The numbers that follow are not calculations or measurements: all are machine-learned estimates of what the specified method would give. Some random noise has been added.

ML-r2SCAN | a single W interstitial at the HfRu/Si(110) interface (remark: an idealized interface) | interface segregation energy | -2.9 eV
For the In(101)/orthorhombic perovskite-type LaGaO3(120) stack with 0.81 ML of F between the layers (remark: not checked against measurements), ML-r2SCAN gives the separation energy per unit area (after relaxation, impurity kept on the side that minimizes the energy) as 1.3 J/m2.
The ML-HSE06 value of the binding energy (energy released when two neutral defects form a neutral pair) for Pt occupying one Si site paired with Br occupying one Si site at nearest-neighbour distance in Si is about 1.8 eV.
For Si on a host lattice site at the interface that Ge(001) forms with MoSi2 (MoSi2 type) (remark: an idealized interface), ML-r2SCAN gives the interface segregation energy as 0.09 eV.
